{"compound": "MgSiO3", "space_group": "No. 148", "system": "ytterbium atom occupying a magnesium lattice site (Yb(Mg))", "method": "ML-HSE06", "remark": "further charges may be stable", "donor level (0/+) above Ev [eV]": 4.71}